According to ML-r²SCAN, TaIr2P2 (space group Pnnm) has a predicted band gap of 0.00 eV.